All values below are estimates from a machine-learned model of what the named method would give, not calculations or measurements. Some random noise has been added.

In this work, the interfacial segregation energy for interstitial vanadium at an interface site in the a-Hf0.5Zr0.5O1.45N0.36/silicon (001) stack (remark: an idealized interface; a learned potential made the glass) at the ML-r²SCAN level is -0.9 eV.
According to ML-r²SCAN, the interfacial segregation energy for substitutional indium on the Ge site at the interface of germanium (001) with an overlayer of zirconium digermanide (C49) (remark: an idealized interface) equals -0.9 eV.
For the minimum segregation energy (interface minus semiconductor interior, at the most favourable site) of the zinc-on-Si substitution at an interface site in the lutetium/silicon (111) stack (remark: an idealized interface), ML-r²SCAN yields -2.30 eV.
We report the ML-r²SCAN dopant segregation energy (best interface site relative to the semiconductor interior, negative if the interface is preferred) for carbon on a host lattice site placed at the Ni3Ge-on-germanium (001) interface (remark: an idealized interface) as -1.9 eV.
For reference, the ML-r²SCAN segregation energy (minimum dopant energy over interface sites minus its energy within the semiconductor) for tin substituting for Si at the plane of contact between niobium digermanide (CrSi2 type) and silicon (110) (remark: an idealized interface) is about -0.6 eV.
The interface segregation energy for interstitial niobium at an interface site in the iridium/silicon (110) stack (remark: an idealized interface), according to ML-r²SCAN, is -2.42 eV.
ML-r²SCAN predicts the segregation energy (final minus initial energy as the dopant leaves the semiconductor interior for the best interface site) for an interstitial zirconium atom located at the silicon (001)/rhenium boundary (remark: an idealized interface) to be -3.6 eV.
Note that the ML-r²SCAN minimum segregation energy (interface minus semiconductor interior, at the most favourable site) for the N_i defect at the buried interface of niobium-covered silicon (001) (remark: an idealized interface) is about -2.7 eV.
